Machine-learning estimates, not calculations

Q: What does surrogate r2SCAN+rVV10 give for a film of CuAu(101) on fluorite-type CeO2(110) (remark: this method failed a lab check: a work of adhesion's change between two substrates)?
A: The work of separation is 1 J/m².

Task: estimate the surrogate r2SCAN+rVV10 result for cubic Al(111) grown on tetragonal CuAlTe2(001) (remark: this method failed a lab check: work of separation).
Answer: work of separation 0.78 J/m²

Q: What does surrogate r2SCAN+rVV10 give for hexagonal ZrNi3(0001) grown on hexagonal WS2(0001) (remark: this method failed a lab check: work of separation)?
A: The work of separation is 1.72 J/m².

Q: What does surrogate r2SCAN+rVV10 give for hexagonal Nb2GaC(0001) grown on hexagonal Tb(10-10)?
A: The work of separation is 3.24 J/m².